Machine-learning estimates, not calculations

Within surrogate HSE06, a complex of C on the O site and In substituting for Hf in HfO2 [Pca21] is found to have a binding energy in the neutral charge state of 3.11 eV. Within estimated HSE06, I on C moving with a neighbouring V_C, q = -1 in SiC (3C) is found to have an activation energy for migration of 5.03 eV. Within surrogate HSE06, the first-neighbour pair formed by the Ge_Zn substitutional defect and a single F atom replacing O in wurtzite ZnO is found to have a complex binding energy with E_F at mid-gap of -1.32 eV. Within estimated HSE06, the Hf_Zr-In_Zr complex in monoclinic ZrO2 [P21/c] (remark: shallow levels aren't counted) is found to have a thermodynamic +1/0 level above the valence band of 0.41 eV. Within ML-HSE06, diffusing Be interstitials with charge +2 in LaAlO3 [R-3c] (rhombohedral) is found to have a migration barrier of 1.44 eV. Diffusion of interstitial vanadium in germania [P4_2/mnm, #136] (rutile, triply positive) was studied in ML-predicted r2SCAN, where its migration barrier equals 1 eV. Within estimated r2SCAN, the Cl_O-V_O pair in charge state +3 in Y2O3 (bixbyite) is found to have a diffusion barrier of 1.53 eV. Within ML-estimated HSE06, a Br_O substitution next to Cl in place of one O atom in rutile TiO2 (remark: shallow levels aren't counted) is found to have a E(+4/+2) − E_VBM of 0.48 eV. The first-neighbour pair formed by Ge substituting for Be and an interstitial Li atom in wurtzite BeO [P63mc] was studied in surrogate HSE06 (remark: shallow levels aren't counted), where its -1/-2 level relative to the VBM equals 8.53 eV. Within estimated HSE06, one Ga atom in an interstitial position in the first coordination shell of Zr occupying one Ga site in wurtzite GaN is found to have an energy gain upon Zr_Ga(+1) + Ga_i(+1) + e⁻ → Zr_Ga–Ga_i(+1) of 0.38 eV. A complex of Al occupying one Zn site and Na at a site normally held by Zn at nearest-neighbour separation in InGaZnO4 [P2/m] (an ordered alloy) was studied in ML-predicted HSE06, where its binding energy of the neutral pair equals 3.05 eV. Ba on Ga's site next to Fe on Ga's site in zinc-blende GaAs [F-43m] was studied in ML-predicted HSE06 (remark: shallow levels aren't counted), where its transition level above valence band (0/-1) equals 0.52 eV.